Surrogate-model predictions for real and hypothetical materials (not first-principles results)

Task: estimate the ML-r2SCAN+rVV10 result for 46Al₂O₃–54GeO₂ glass (mol%) (remark: a learned potential made the glass).
Answer: Young's modulus 124 GPa

Task: estimate the ML-r2SCAN+rVV10 result for amorphous Si45Cu40Bi15 oxide (remark: a learned potential made the glass).
Answer: Young's modulus 62 GPa

Task: estimate the ML-r2SCAN+rVV10 result for La₉₅N₅ glass (ρ = 2.399 g/cm³) (remark: a learned potential made the glass).
Answer: Young's modulus 39.4 GPa

Task: estimate the ML-r²SCAN result for W₅₅Ga₂₁Nb₁₅Mo₉ glass (remark: a learned potential made the glass; the modulus is about 15% above a fully relaxed glass's).
Answer: Young's modulus 183 GPa

Task: estimate the ML-r2SCAN+rVV10 result for In₁₈S₅₀Se₃₂ glass (remark: a learned potential made the glass).
Answer: Young's modulus 20.3 GPa

Q: What does ML-r2SCAN+rVV10 give for 60Al₂O₃–20.8ZrO₂–11.2SiO₂–8BaO glass (mol%) (remark: a learned potential made the glass)?
A: The Young's modulus is 132 GPa.

Task: estimate the ML-r2SCAN+rVV10 result for 34.2In₂O₃–43ZnO–22.8MgO glass (mol%) (remark: a learned potential made the glass).
Answer: Young's modulus 107 GPa

Q: What does ML-r2SCAN+rVV10 give for Pb₁₆Ge₁₄Sb₄S₆₆ glass (remark: a learned potential made the glass)?
A: The Young's modulus is 18.5 GPa.

Q: What does ML-r2SCAN+rVV10 give for Si₄₅Sn₂₂Al₃₃ glass (remark: a learned potential made the glass)?
A: The Young's modulus is 83 GPa.

Task: estimate the ML-r2SCAN+rVV10 result for amorphous Ti72N28 at 2.563 g/cm³ (remark: a learned potential made the glass).
Answer: Young's modulus 196 GPa

Q: What does ML-r2SCAN+rVV10 give for Si₄₆In₃₃Ga₂₁ glass (remark: a learned potential made the glass)?
A: The Young's modulus is 70 GPa.

Task: estimate the ML-r²SCAN result for Ga₆₇B₃₃ glass (remark: a learned potential made the glass; the modulus is about 15% above a fully relaxed glass's).
Answer: Young's modulus 93 GPa

Q: What does ML-r2SCAN+rVV10 give for 80.2ZnO–19.8La₂O₃ glass (mol%) (remark: a learned potential made the glass)?
A: The Young's modulus is 79 GPa.

Q: What does ML-r2SCAN+rVV10 give for Si₀.₅₇Ga₀.₄₃O₀.₇₁₄N₀.₇₁₄ glass (remark: a learned potential made the glass)?
A: The Young's modulus is 143 GPa.

Q: What does ML-r2SCAN+rVV10 give for amorphous Si71Ca29 oxynitride with 17% N (remark: a learned potential made the glass)?
A: The Young's modulus is 86 GPa.

Task: estimate the ML-r²SCAN result for Y₄₅Zr₂₅Co₃₀ glass (remark: a learned potential made the glass; the modulus is about 15% above a fully relaxed glass's).
Answer: Young's modulus 50.3 GPa

Q: What does ML-r2SCAN+rVV10 give for Si₀.₆₃Al₀.₂₅Ca₀.₁₂O₁.₃₆₅N₀.₂₆ glass (remark: a learned potential made the glass)?
A: The Young's modulus is 100 GPa.

Q: What does ML-r2SCAN+rVV10 give for 61.8SnO₂–26.2ZnO–4.7In₂O₃–7.3ZrO₂ glass (mol%) (remark: a learned potential made the glass)?
A: The Young's modulus is 121 GPa.

Q: What does ML-r2SCAN+rVV10 give for Si₁₆Ag₈₄ glass (remark: a learned potential made the glass)?
A: The Young's modulus is 60 GPa.

Q: What does ML-r²SCAN give for Nb₅₇B₃₂Mo₁₁ glass (remark: a learned potential made the glass; the modulus is about 15% above a fully relaxed glass's)?
A: The Young's modulus is 203 GPa.

Task: estimate the ML-r²SCAN result for Y₆₂Nb₂₅Ni₁₃ glass (remark: a learned potential made the glass; the modulus is about 15% above a fully relaxed glass's).
Answer: Young's modulus 45.7 GPa

Q: What does ML-r²SCAN give for Fe₇₆B₉Co₉Ta₆ glass (remark: a learned potential made the glass; the modulus is about 15% above a fully relaxed glass's)?
A: The Young's modulus is 156 GPa.

Task: estimate the ML-r2SCAN+rVV10 result for Ge₂₂In₉Se₆₉ glass (remark: a learned potential made the glass).
Answer: Young's modulus 17.3 GPa

Task: estimate the ML-r2SCAN+rVV10 result for 72.1HfO₂–16.3La₂O₃–11.6SiO₂ glass (mol%) (remark: a learned potential made the glass).
Answer: Young's modulus 114 GPa

Q: What does ML-r²SCAN give for Co₅₈Ni₂₇B₁₅ glass (remark: a learned potential made the glass; the modulus is about 15% above a fully relaxed glass's)?
A: The Young's modulus is 153 GPa.

Q: What does ML-r2SCAN+rVV10 give for As₅₁Te₄₉ glass (remark: a learned potential made the glass)?
A: The Young's modulus is 20.2 GPa.

Task: estimate the ML-r²SCAN result for Cr₆₃Si₃₀Co₇ glass (remark: a learned potential made the glass; the modulus is about 15% above a fully relaxed glass's).
Answer: Young's modulus 157 GPa

Q: What does ML-r2SCAN+rVV10 give for Si₁₇Se₆₅S₁₈ glass (remark: a learned potential made the glass)?
A: The Young's modulus is 11.1 GPa.

Q: What does ML-r2SCAN+rVV10 give for amorphous Fe57Ti26Bi17 oxide (remark: a learned potential made the glass)?
A: The Young's modulus is 90 GPa.

Q: What does ML-r2SCAN+rVV10 give for 79CaO–21TiO₂ glass (mol%) (remark: a learned potential made the glass)?
A: The Young's modulus is 76 GPa.

Q: What does ML-r2SCAN+rVV10 give for 67.5ZnO–20.5B₂O₃–12SnO₂ glass (mol%) (remark: a learned potential made the glass)?
A: The Young's modulus is 86 GPa.

Q: What does ML-r2SCAN+rVV10 give for amorphous Nb60Sc40 oxide (remark: a learned potential made the glass)?
A: The Young's modulus is 95 GPa.